Surrogate-model predictions

Compound; Functional; Work of separation [J/m2]
rhombohedral HgIn (01-12) on top of cubic VIr₃ (111); ML-predicted r2SCAN+rVV10; 2.67
trigonal Li₂CeP₂ (10-11) on top of tetragonal SnO₂ (100); ML-predicted r2SCAN+rVV10; 0.84